Machine-learning estimates, not calculations

formula & space group & case & theory & remark & result \\
\hline
β-Ga$_2$O$_3$ & - & nearest-neighbor $\mathrm{Fe_{Ga}}$–$\mathrm{Fe_{Ga}}$ pair & ML-predicted HSE & - & E$_{bind}$ (positive = bound) for Fermi level at the host's own trapped hole's level -0.28 eV \\
C & Fd-3m & interstitial F next to interstitial Mn & surrogate HSE & - & E$_{bind}$ (positive = bound) for $\mathrm{F_{i}}^{-1}$ + $\mathrm{Mn_{i}}^{+1}$ -> ($\mathrm{F_{i}}$-$\mathrm{Mn_{i}}$)$^{0}$ 1.97 eV \\
corundum Al$_2$O$_3$ & - & vacancy-assisted diffusion of substitutional Te on O sites, charge state +1 & ML-r²SCAN & - & migration barrier 4.58 eV \\
GaN & - & nearest-neighbor $\mathrm{As_{N}}$–$\mathrm{La_{Ga}}$ pair & ML-HSE & - & E$_{bind}$ (positive = bound) for $\mathrm{As_{N}}^{0}$ + $\mathrm{La_{Ga}}^{0}$ -> ($\mathrm{As_{N}}$-$\mathrm{La_{Ga}}$)$^{0}$ -0.29 eV \\
Si & - & nearest-neighbor $\mathrm{Se_{Si}}$–$\mathrm{Cu_{i}}$ pair & ML-HSE & - & E$_{bind}$ (positive = bound) for $\mathrm{Se_{Si}}^{+1}$ + $\mathrm{Cu_{i}}^{+1}$ -> ($\mathrm{Se_{Si}}$-$\mathrm{Cu_{i}}$)$^{+2}$ -0.14 eV \\
MgO & Fm-3m & Cl on O's site next to a vacancy of O & surrogate HSE & shallow levels aren't counted & (+2/+3) charge transition level below the CBM 4.24 eV \\
La2O3 & P-3m1 & C migration by the interstitial mechanism, hexagonal, charge +2 & ML-estimated r²SCAN & - & migration barrier 1.44 eV \\
2H-MoS$_2$ & - & nearest-neighbor $\mathrm{In_{Mo}}$–$\mathrm{Sb_{Mo}}$ pair & estimated HSE & - & E$_{bind}$ (positive = bound) for $\mathrm{In_{Mo}}^{-2}$ + $\mathrm{Sb_{Mo}}^{-1}$ -> ($\mathrm{In_{Mo}}$-$\mathrm{Sb_{Mo}}$)$^{-3}$ -0.72 eV \\
ZnO & - & nearest-neighbor $\mathrm{V_{Zn}}$–$\mathrm{N_{i}}$ pair & ML-HSE & - & E$_{bind}$ (positive = bound) for neutral defects 3.81 eV \\
hafnon (HfSiO$_4$) & - & nearest-neighbor $\mathrm{Ba_{Hf}}$–$\mathrm{Zr_{Si}}$ pair & ML-predicted HSE & shallow levels aren't counted & (+1/+2) charge transition level above the VBM 0.12 eV \\
cubic Y$_2$O$_3$ & Ia$\bar{3}$ & nearest-neighbor $\mathrm{F_{O}}$–$\mathrm{Na_{Y}}$ pair & estimated HSE & shallow levels aren't counted & acceptor ionization energy (-1/0) 0.76 eV \\
Ge & - & nearest-neighbor $\mathrm{As_{Ge}}$–$\mathrm{N_{i}}$ pair & surrogate HSE & - & E$_{bind}$ (positive = bound) for $\mathrm{As_{Ge}}^{+1}$ + $\mathrm{N_{i}}^{0}$ -> ($\mathrm{As_{Ge}}$-$\mathrm{N_{i}}$)$^{+1}$ 0.23 eV \\